# Neural-network predictions for materials that may not exist (not simulated directly)

With ML-HSE, we obtain for CaCuNiF₆ (space group P1̄, no. 2) an estimated VBM–CBM gap of 4.58 eV.
With ML-HSE, we obtain for hollandite-type KAlTi₃O₈ (space group Cm, no. 8) a formation energy per atom of -3.06 eV atom⁻¹.
Calculations on the SrCl₂(110)/Ca₄P₂O(001) heterointerface with ML-r2SCAN+rVV10 with HSE06 band edges yield an Ev(SrCl₂) - Ev(Ca₄P₂O) of -3.85 eV.
With ML-r2SCAN+rVV10, we obtain for the Au(001)/W5Si3-structured Mo₅Si₃(101) interface (remark: this method failed a lab check) an interface separation energy of 3.05 J m-2.
With ML-r2SCAN+rVV10, we obtain for the Fe(110)/FeB-structured TiSi(001) interface (remark: this method failed a lab check) an interface separation energy of 3.73 J m-2.
With ML-r²SCAN, we obtain for V_O× in Bi₃AuO₇ (space group C222₁, no. 20) (oxygen-rich environment) a defect formation energy of 0.41 eV.
Calculations on Nb₄CBa₄ (space group I4/m, no. 87) with ML-r²SCAN yield a shear modulus G of 12.0 GPa.
With ML-r2SCAN with HSE06 band edges, we obtain for W_Nb in Ba₅Nb₄O₁₅ (space group P3̄m1, no. 164) (remark: further charges may be stable) a (−/0) thermodynamic transition level above the valence band edge of 4.09 eV.
With ML-r²SCAN, we obtain for the Mn–Mo exchange defect in MoCrMnGa (space group F4̄3m, no. 216) (charge: 0) a formation energy of a pair of neighbouring anti-site defects of -0.19 eV.
With ML-HSE, we obtain for Sb2NbO8 (space group P-1) an estimated VBM–CBM gap of 3.08 eV.
With ML-r²SCAN, we obtain for AgLaSe₂ (space group R3m, no. 160) a me* of 0.85 m_0.
Calculations on the (201) surface plane of Hf₃Cd₈PbO₁₆ (space group Pbam, no. 55) with ML-r2SCAN+rVV10 yield an ionization energy of 5.86 eV.
Calculations on amorphous Fe45Ta29Nb26 oxide with ML-r2SCAN+rVV10 (remark: a learned potential made the glass) yield a Young's modulus (Y) of 83 GPa.
Calculations on a neutral O vacancy in SrGe2O5 (space group C2/c) (O-rich) with ML-r²SCAN yield a defect formation energy of 3.83 eV.
Calculations on Sc₅Al₃ (space group C2/m, no. 12) with ML-r2SCAN+rVV10 yield an estimated VBM–CBM gap of 0.00 eV.
With ML-r2SCAN+rVV10, we obtain for the (110) surface plane of HgGe₂O₅ (space group P1̄, no. 2) an ionization energy of 7.44 eV.
Calculations on AgPH6 (space group Fm-3m) with ML-r²SCAN yield a me* of 0.38 m_0.
Calculations on the (010) surface plane of Sr₂CaMoS₆ (space group P2₁/c, no. 14) with ML-r2SCAN+rVV10 yield a surface energy per unit area of 0.62 J m-2.
Calculations on LiDy₆S₈ (space group Fm3̄m, no. 225) with ML-r²SCAN yield a plasma energy of 3.96 eV.
With ML-HSE, we obtain for interstitial Sr in Sr5SeTe4 (space group P21) (remark: further charges may be stable) a (0/+) thermodynamic transition level above the valence band edge of 2.62 eV.
Calculations on Li₄CoCrO₆ (space group C2, no. 5) with ML-r2SCAN+U+rVV10 and HSE06 yield a static dielectric constant ε0 of 17.4.
With ML-r²SCAN, we obtain for non-crystalline B₅₁Mo₂₈W₅Ta₁₆ (remark: a learned potential made the glass; the modulus is about 15% above a fully relaxed glass's) a Young's modulus (Y) of 279 GPa.
Calculations on a Ta₂C(0001)/Ba₄Sb₂O(101) junction with ML-r2SCAN+rVV10 (remark: this method failed a lab check) yield a work of separation per unit area of 1.49 J m-2.
Calculations on Ga₁₅Sb₁₀As₇ (space group C2, no. 5) with ML-r2SCAN+rVV10 yield an estimated VBM–CBM gap of 0.39 eV.
With ML-r2SCAN+rVV10, we obtain for MnInTeSe (space group Cm, no. 8) a formation energy per atom of -0.55 eV atom⁻¹.
Calculations on PrTiNi3Sb3 (space group P-62m) with ML-r²SCAN yield a direction-averaged coefficient of linear thermal expansion (CLTE) at room temperature of 12.7 ×10⁻⁶ K⁻¹.
With an ML model of the study of adsorption in HSE06 (starting from r2SCAN's structures), we obtain for the (102) surface plane of Ga₂SbP (space group I4̄2d, no. 122) a HSE06 adsorption energy of H₂O of -0.67 eV.
With ML-HSE06 + SOC, we obtain for the ZnO/AlGaN (Al content 37.5%) heterojunction grown on GaN(101̄0) (remark: this method failed a lab check) an Ev(ZnO) - Ev(Al₀.₃₇₅Ga₀.₆₂₅N) of 0.30 eV.
Calculations on the Ir–Mg exchange defect in Mg₅Ir₂ (space group C2/c, no. 15) (charge: 0) with ML-r²SCAN yield a formation energy of a pair of neighbouring anti-site defects of 2.11 eV.
With ML-r²SCAN, we obtain for the PdGa/AlN(0001) interface an energy per unit interface area of 2.05 J m-2.
With ML-r²SCAN, we obtain for NaCd₂AlSe₄ (space group P1̄, no. 2) a formation energy per atom of -0.95 eV atom⁻¹.
With ML-r2SCAN+rVV10, we obtain for the (001) surface plane of TiPd₁₁As₂₄ (space group C222, no. 21) a surface energy per unit area of 1.06 J m-2.